A fitted model's guesses for possibly hypothetical materials:

Q: What does ML-G0W0 with spin-orbit coupling give for HfNbO4 (C2/m)?
A: The estimated band gap is 1.61 eV.

Q: What does ML-HSE06+D3 give for triclinic Y3SbO7 (P-1)?
A: The estimated band gap is 4.95 eV.

Task: estimate the ML-HSE06 result for monoclinic KY2Te3 (potassium yttrium telluride) (C2/m).
Answer: estimated band gap 0.00 eV

Task: estimate the ML-HSE06 result for triclinic HoIr3O6 (holmium iridium oxide) (P-1) (remark: 4f levels left out).
Answer: estimated band gap 1.97 eV

Task: estimate the ML-HSE06 result for TlSr2VO6 (R-3).
Answer: estimated band gap 2.81 eV

Q: What does ML-HSE06 give for Cd4TeSe2S (I-42m)?
A: The estimated band gap is 1.53 eV.

Task: estimate the ML-HSE06 result for rhombohedral Po3Te3RhPb3O6 (R-3).
Answer: estimated band gap 0.27 eV

Q: What does ML-HSE06 give for triclinic Na14ScTiZn7Ni7O29 (P1)?
A: The estimated band gap is 1.80 eV.

Q: What does ML-HSE06 give for cubic K8PaTaNb6O24 (Im-3m)?
A: The estimated band gap is 3.27 eV.

Q: What does ML-HSE06 give for monoclinic Ac(OH)2Br (P2_1/m)?
A: The estimated band gap is 5.68 eV.

Q: What does ML-HSE06 give for monoclinic Sr5P2 (strontium phosphide) (C2/c)?
A: The estimated band gap is 0.00 eV.

Task: estimate the ML-DD-r²SCANH with spin-orbit coupling result for orthorhombic LiSr4SiS4 (Pban).
Answer: estimated band gap 1.95 eV